# Neural-network predictions for materials that may not exist (not calculations)

When rhombohedral CdCuSnF7 [R-3, No. 148] is calculated with ML-r²SCAN, the in-plane (ab) electron effective mass is 0.57 m0.
When rhombohedral Rb2Ba(CO3)2 [R-3, No. 148] is calculated with ML-r²SCAN, the in-plane (ab) electron effective mass is 0.61 m0.
We ran ML-r²SCAN+rVV10 on tetragonal MgCd4Se5 [I-4, No. 82] and found that its in-plane (ab) electron effective mass is 0.137 m0.
When Na6PoO6 [R-3] is calculated with ML-r²SCAN, the in-plane (ab) electron effective mass is 0.51 m0.
We ran ML-r²SCAN+rVV10 on tetragonal Gd2O2BrCl [P4mm, No. 99] and found that its in-plane (ab) electron effective mass is 2.59 m0.
We ran ML-r²SCAN on tetragonal NaPbF4 [I4/mcm, No. 140] and found that its in-plane (ab) electron effective mass is 1.66 m0.
We ran ML-r²SCAN+rVV10 on Be4In2Te2Se5 [P4/mbm] and found that its in-plane (ab) electron effective mass is 0.64 m0.
When tetragonal PbO2F4 [I4/mmm, No. 139] is calculated with ML-r²SCAN+rVV10, the in-plane (ab) electron effective mass is 3.3 m0.
We ran ML-r²SCAN+U on tetragonal Ni3FeTaO7 [I4mm, No. 107] and found that its in-plane (ab) electron effective mass is 2.50 m0.
We ran ML-r²SCAN on tetragonal caesium tetrafluoroargentate(III) [I4/mcm, No. 140] and found that its in-plane (ab) electron effective mass is 11.8 m0.
When RaLi5MgAs2P [R-3m] is calculated with ML-r²SCAN, the in-plane (ab) electron effective mass is 0.36 m0.
When rhombohedral BaNi(SO4)2 [R-3, No. 148] is calculated with ML-r²SCAN+U, the in-plane (ab) electron effective mass is 25.2 m0.